ML-HSE06+SOC predicts that the In0.375Ga0.625As0.9375Sb0.0625/InxAl1−xP (x = 0.9375) interface on InP(001) (remark: this method failed a lab check) has a conduction band offset of In0.9375Al0.0625P with respect to In0.375Ga0.625As0.9375Sb0.0625 of 0.39 eV.
ML-HSE06+SOC predicts that GaAs0.75Sb0.25/In0.5Al0.5As0.625P0.375 on InP(001) (remark: this method failed a lab check) has a conduction band offset of In0.5Al0.5As0.625P0.375 with respect to GaAs0.75Sb0.25 of 0.41 eV.
ML-HSE06+SOC predicts that the In0.75Ga0.25As0.875Sb0.125/GaAs1−xSbx (x = 0.875) interface on InAs(001) (remark: this method failed a lab check) has a conduction band offset of GaAs0.125Sb0.875 with respect to In0.75Ga0.25As0.875Sb0.125 of 0.71 eV.
ML-HSE06+SOC gives CdS/In0.5625Al0.4375As on In0.75Al0.25As(001) (remark: this method failed a lab check) a conduction band offset of In0.5625Al0.4375As with respect to CdS of 0.32 eV.